compound; method; remark; p-type Schottky barrier height [eV]
VIr₃/O-terminated diamond (001); ML-r²SCAN with HSE06 band edges; this method failed a lab check; 2.05